ML estimates (not first-principles results)

We ran ML-r²SCAN on a film of largely disordered BaMn on a-ZrO₂ (remark: a learned potential made the glass) and found that its unrelaxed W_sep is 3.07 J/m^2.
When the bct In(101)/rhombohedral ZrCl₂(0001) contact is calculated with ML-r2SCAN+rVV10 with HSE06 band edges (remark: this method failed a lab check), the Ec − EF at the interface is 0.77 eV.
When a-Sb₁₃Se₇₉Ti₈ is calculated with ML-r2SCAN with HSE06's shift (remark: a learned potential made the glass; this method failed a lab check), the predicted optical gap E_opt from Tauc extrapolation is 1.28 eV.
When the (211) facet of IrErC₄ (space group Pbam, No. 55) is calculated with ML-r²SCAN, the surface energy σ is 1.25 J/m^2.
When Ga₂IrY₈ (space group C2/m, No. 12) is calculated with ML-r²SCAN, the bulk modulus is 56 GPa.
When a-Si₀.₆₄Na₀.₃₆O₁.₄₆ is calculated with ML-r2SCAN+rVV10 (remark: a learned potential made the glass), the energy of formation from the elements is -2.79 eV per atom.
When a substitutional oxygen impurity at the selenium site in GaSiSe₃ (space group C2/m, No. 12) is calculated with ML-r2SCAN+rVV10 with HSE06 band edges (remark: further charges may be stable), the E(1+/0) - E_VBM is 0.14 eV.
When the (001) facet of Sn₃Sr₂BaO₉ (space group C2/m, No. 12) (from the bulk band edges) is calculated with ML-HSE, the E_vac − E_VBM is 5.85 eV.
We ran ML-r²SCAN on the (221) surface of HgSi4S9 (space group P42/mnm) and found that its E_vac − E_VBM is 6.20 eV.
When amorphous As27Si18Te55 is calculated with ML-r2SCAN+D3 (remark: a learned potential made the glass), the form. energy is 0.07 eV per atom.
We ran ML-HSE on CeCs₂I₄Cl₂ (space group C2/m, No. 12) and found that its predicted E_gap is 1.81 eV.
When a substitutional chromium impurity at the gallium site in Ga₂SiS (space group I4̄2d, No. 122) is calculated with an ML model of the study of a defect (r2SCAN, against HSE06's band edges) (remark: further charges may be stable), the E_form (mid-gap Fermi level, growth conditions favoring the defect) is 1.89 eV.
We ran ML-r2SCAN with HSE06 band edges on Fe on K's site in KH2PO4 (space group P21) (remark: further charges may be stable) and found that its E(0/1-) - E_VBM is 6.28 eV.
We ran ML-r²SCAN on a-Hf₀.₆₄Nb₀.₂₃Al₀.₁₃O₂.₀₅ (remark: a learned potential made the glass) and found that its total dielectric constant (electronic + ionic) is 18.8.
We ran ML-r2SCAN+rVV10 on a-Pb₀.₆₄Hf₀.₂₈Nb₀.₀₈O₁.₄ (remark: a learned potential made the glass) and found that its mass density is 8.29 g/cm3.
When Pnma LaGaO3(110) on P4/mbm KAlF4(001) is calculated with ML-r2SCAN+rVV10 with HSE06 band edges, the band offset VBM(LaGaO₃) − VBM(KAlF₄) is 2.25 eV.
We ran ML-DD-r2SCANH with spin-orbit coupling on AuLaBaS₃ (space group P2₁/m, No. 11) and found that its predicted E_gap is 1.46 eV.
When the (010) surface of Cu2CdSiBrS3 (space group Cm) (from the bulk band edges) is calculated with ML-HSE, the E_vac − E_VBM is 6.27 eV.
We ran ML-HSE on N on O's site in NdY7O12 (space group C2/c) (remark: further charges may be stable; 4f levels left out) and found that its E(1+/0) - E_VBM is 1.73 eV.
We ran ML-r²SCAN on LaSi₇O₁₂ (space group Im3̄, No. 204) and found that its predicted E_gap is 2.65 eV.
When a substitutional titanium impurity at the tantalum site in GaTaO₄ (gallium tantalate) (space group P2/c, No. 13) is calculated with ML-HSE (remark: further charges may be stable), the E(0/1-) - E_VBM is 1.04 eV.
When FeTlF₃ (space group P6₃/mmc, No. 194) is calculated with ML-r2SCAN+U (remark: without LO-TO splitting), the highest-frequency Γ mode without LO–TO splitting is 459 1/cm.
We ran ML-r²SCAN on the (100) facet of Cu₃Ge (copper germanide) (space group Pm3̄m, No. 221) and found that its WF is 4.61 eV.
We ran ML-r²SCAN on Al₅Si₂Sn (space group Immm, No. 71) and found that its formation enthalpy is 0.16 eV per atom.